ML-r²SCAN+U and HSE06 predicts that KZnPO<sub>4</sub> (No. 33) has a largest longitudinal piezoelectric modulus d of 7 pC/N.